Machine-learning estimates, not calculations

wurtzite AlN, Sc on Al's site next to Zr on Al's site by estimated HSE06 → binding energy (positive if they attract) (Sc_Al(0) + Zr_Al(0) → Sc_Al–Zr_Al(0)) 0.35 eV
monoclinic ZrO2 in P21/c, S_O-H_i pair by ML-estimated HSE06 (remark: shallow levels aren't counted) → transition level above valence band (+1/-1) 4.01 eV
Hf0.5Zr0.5O2 in hafnia's polar orthorhombic form, with Hf and Zr in alternate (001) planes, zinc on the hafnium site beside silver at a zirconium site by estimated HSE06 (remark: shallow levels aren't counted) → energy of the 0/-1 transition above the valence band top 0.85 eV
wurtzite GaN, Fe_i^+3 by ML-estimated r2SCAN → energy barrier for diffusion (excluding formation) 1.51 eV